Estimated by a model fitted to DFT

At the estimated r2SCAN level, interstitial Mn (Mn_i) diffusion in ordered ferroelectric HfZrO4 (q = +2) shows a migration barrier of 2.43 eV.
At the ML-r2SCAN level, interstitial Sr (Sr_i) diffusion in ordered zinc-blende InGaAs2 (q = +2) shows a migration barrier of 1.27 eV.